Estimated by a model fitted to DFT

- C2/c Cu6Sn5(100) on Pm-3m KMgH3(110): surrogate r2SCAN+rVV10 (remark: this method failed a lab check: work of separation) interface separation energy 0.86 J/m²
- CoAl(100) [Pm-3m] on YPd3(110) [Pm-3m]: surrogate r2SCAN+rVV10 interface separation energy 4.23 J/m²
- Ti3B4(001) [Immm] on ScVO4(101) [I41/amd]: surrogate r2SCAN+rVV10 (remark: this method failed a lab check: work of separation) interface separation energy 2.27 J/m²
- Ta3B2(100) [P4/mbm] on FeSn(0001) [P6/mmm]: surrogate r2SCAN+rVV10 interface separation energy 4.47 J/m²
- KN3(112) [I4/mcm] on AgAlSe2(110) [I-42d]: surrogate r2SCAN+rVV10 interface separation energy 0.62 J/m²
- Fm-3m Pt(111) on Amm2 KNbO3(100): surrogate r2SCAN+rVV10 (remark: this method failed a lab check: work of separation) interface separation energy 0.55 J/m²
- ScAl3N4(010) [Cm] [wurtzite (11-20)] on ScAl3C3(0001) [P63/mmc]: surrogate r2SCAN+rVV10 interface separation energy 2.08 J/m²
- Ta(110) [Im-3m] on LaAsTe(001) [Pnma]: surrogate r2SCAN+rVV10 (remark: this method failed a lab check: work of separation) interface separation energy 1.83 J/m²
- Ta2B(001) [I4/mcm] on Zr2InN(0001) [P63/mmc]: surrogate r2SCAN+rVV10 interface separation energy 4.63 J/m²
- Pd2Si(10-10) [P-62m] on MgO2H2(0001) [P-3m1]: surrogate r2SCAN+rVV10 (remark: this method failed a lab check: work of separation) interface separation energy 0.49 J/m²
- IrGe4(0001) [P3121] on WSi2(110) [I4/mmm]: surrogate r2SCAN+rVV10 interface separation energy 2.93 J/m²
- NbN(100) [Fm-3m] on TeO3(10-11) [R-3c]: surrogate r2SCAN+rVV10 (remark: this method failed a lab check: work of separation) interface separation energy 4.9 J/m²
- Hf5Si3(0001) [P63/mcm] on CaF2(111) [Fm-3m]: surrogate r2SCAN+rVV10 (remark: this method failed a lab check: work of separation) interface separation energy 0.96 J/m²
- Fd-3m LaRh2(111) on Pm-3m MgPd(100): surrogate r2SCAN+rVV10 interface separation energy 2.71 J/m²
- YPtSb(110) [F-43m] on HfSe3(001) [P21/m]: surrogate r2SCAN+rVV10 interface separation energy 0.98 J/m²
- P63mc PbI2(0001) on Fm-3m ThO2(111): surrogate r2SCAN+rVV10 interface separation energy 0.29 J/m²
- Fm-3m Pd(111) on F-43m Li2AgSb(110): surrogate r2SCAN+rVV10 (remark: this method failed a lab check: work of separation) interface separation energy 2.59 J/m²
- AlB2(0001) [P6/mmm] on WB2(10-12) [P63/mmc]: surrogate r2SCAN+rVV10 interface separation energy 3.18 J/m²
- Ti5Si3(0001) [P63/mcm] on Ho(10-11) [P63/mmc]: surrogate r2SCAN+rVV10 interface separation energy 3 J/m²
- Pm-3m AuZn(110) on Fd-3m La2Zr2O7(110): surrogate r2SCAN+rVV10 (remark: this method failed a lab check: work of separation) interface separation energy 0.81 J/m²
- K3P(10-10) [P63/mmc] on ScF3(110) [Pm-3m]: surrogate r2SCAN+rVV10 interface separation energy 0.47 J/m²
- LaRu2(100) [Fd-3m] on PtSb(10-10) [P63/mmc]: surrogate r2SCAN+rVV10 interface separation energy 2.57 J/m²
- Nb(110) on PtSi(111) (MnP structure): surrogate r2SCAN+rVV10 (remark: this method has passed no lab check, and failed one on pairs that react) work of interfacial separation per unit area 3.85 J/m²
- Pm-3m SrTl(111) on Fd-3m Ge(110): surrogate r2SCAN+rVV10 (remark: this method failed a lab check: work of separation) interface separation energy 1.64 J/m²
- SiO2(101) [P41212] on RuGa2(010) [Fddd]: surrogate r2SCAN+rVV10 interface separation energy 2.14 J/m²
- Pd13Te3(111) [Fd-3m] on TiRe(111) [Pm-3m]: surrogate r2SCAN+rVV10 interface separation energy 5.29 J/m²
- ZrRh3(111) [Pm-3m] on Ru2B3(10-12) [P63/mmc]: surrogate r2SCAN+rVV10 interface separation energy 5 J/m²
- Fm-3m CaS(100) on Pm-3m KMgH3(100): surrogate r2SCAN+rVV10 interface separation energy 0.36 J/m²
- LiPd(0001) [P-6m2] on Ti3AlN(110) [Pm-3m]: surrogate r2SCAN+rVV10 interface separation energy 4.08 J/m²
- Fm-3m KBr(100) on F-43m CdTe(100): surrogate r2SCAN+rVV10 interface separation energy 0.31 J/m²
- MoS2(0001) [P63/mmc] on MgI2(0001) [P-3m1]: surrogate r2SCAN+rVV10 interface separation energy 0.25 J/m²
- Mo(110) on BeAl2O4(101): surrogate r2SCAN+rVV10 (remark: this method failed a lab check: a work of adhesion's change between two substrates) work of interfacial separation per unit area 2.04 J/m²